- film of RhBi₂ on AlGaAs₂(001): ML-r2SCAN with HSE06 band edges (remark: this method failed a lab check) Schottky barrier height for electrons 1.0 eV
- film of TiIr on F-terminated diamond(111): ML-r2SCAN with HSE06 band edges (remark: this method failed a lab check) Schottky barrier height for electrons 0.7 eV